Crystal  Space group  Case  Method  Remark  Result
melt-quenched amorphous indium-germanium-tellurium (10 at.% In, 15 at.% Ge and 75 at.% Te)  -  -  ML-r²SCAN+rVV10  a learned potential made the glass  density 5.60 g/cm³
VCu5Zn4  No. 123  -  ML-r2SCAN  -  energy of formation -0.07 eV per atom
Al2Re2Hg3Se8S2  No. 146  -  ML-r2SCAN  -  shear modulus 14.0 GPa
ThNbSi  No. 69  -  ML-r2SCAN  -  plasma frequency 3.39 eV
FrMgSb  P63/mmc  -  ML-r²SCAN+rVV10  -  mean electron mass 0.143 electron masses
interface of InxGa1−xAs (x = 0.8125) with InxAl1−xAs (x = 0.8125) grown on Al0.25Ga0.75P(001)  -  -  ML-HSE06+SOC  this method failed a lab check  electron barrier from the first layer into the second 0.12 eV
cubic MgAl2O4(111)/hexagonal MoSe2(0001)  -  -  ML-r²SCAN+rVV10  this method failed a lab check  work of separation 0.79 J/m²
Ti(SnO3)2  No. 205  -  ML-r2SCAN  -  electronic permittivity by r2SCAN 5.13
Cs2PtH4  P42/mnm  (310) surface  ML-r²SCAN+rVV10  -  surface energy 0.25 J/m²
CdBeTe2  No. 92  -  ML-r²SCAN+rVV10  -  hole mass 0.65 m_e
BaSrHg3Te7  C2/m  -  ML-HSE06  -  estimated band gap 0.97 eV
Na2AgP  Cmcm  -  ML-PBEsol  -  estimated band gap 0.69 eV
Co2Se  No. 63  -  ML-HSE06  -  estimated band gap 0.00 eV
cubic MgPd(100)/VP2(20-1) (C2/m)  -  -  ML-r²SCAN+rVV10  this method failed a lab check  work of separation 2.87 J/m²
Ag4PdPt3Au16  No. 123  -  ML-r2SCAN  -  estimated band gap 0.00 eV
rhombohedral AlF3(10-14)/cubic Si(110) heterostructure, fit 2  -  -  ML-r²SCAN+rVV10 with HSE06 band edges  -  valence offset (film less substrate) -7.08 eV
cubic SrF2(110)/cubic CdSe(110) heterostructure  -  -  ML-r²SCAN+rVV10 with HSE06 band edges  -  valence offset (film less substrate) -4.00 eV
Ti2Mo2Rh  I4/mmm  (101) surface  an ML model of the study of adsorption in HSE06 (starting from r²SCAN's structures)  -  adsorption energy of N by HSE06 -2.25 eV
amorphous Ag14Sn61Se25  -  -  ML-r²SCAN with HSE06's shift  a learned potential made the glass; this method failed a lab check  estimated Tauc gap 0.27 eV
I-4 Ni3P(110) on P63mc ZnO(10-10)  -  -  ML-r²SCAN+rVV10 with HSE06 band edges  this method failed a lab check  electron barrier 0.26 eV
melt-quenched amorphous hafnium-zirconium-hydrogen (37 at.% Hf, 25 at.% Zr and 38 at.% H, density 2.298 g/cm³)  -  -  ML-r2SCAN  a learned potential made the glass  static dielectric constant 16.6
Pb3SnO5  Pmm2  -  an ML model of an optimally tuned hybrid with spin-orbit coupling  -  estimated band gap 2.87 eV
Y8Ni3O2  No. 12  (100) surface plane  ML-r2SCAN  -  work function 3.04 eV
InGaAlSb3  No. 44  point defect Zr_Al  ML-HSE06  further charges may be stable  transition level above valence band (0/-1) 0.91 eV